Estimated by a model fitted to DFT

MgAl2Se4(0001)/CuGaSe2(101) stack by estimated r2SCAN+rVV10 -> work of separation 0.2 J/m²